These calculated values have been blurred a little, so none is exact

Calculations on the C_N-Vac_N associate in sinoite (Si2N2O) with approximate hybrid DFT (HSE06) (remark: C_N–v_N(0) can rearrange into a lower defect; C_N–v_N can rearrange into a lower defect) yield a transition level ε(0/1−) measured from the VBM of 3.97 eV.